Surrogate-model predictions

Compound; Space group; System; Method; Remark; Result
GaSb; F-43m; vacancy-mediated Hf diffusion, zinc-blende, on Ga's site, paired with a vacancy of Ga, charge +2; surrogate HSE06; -; long-range migration barrier 1.92 eV
cubic BAs; -; nearest-neighbor pair of a Cu_i interstitial and F at an As site; surrogate HSE06; shallow levels aren't counted; CBM-referenced depth of ε(+1/0) 1.05 eV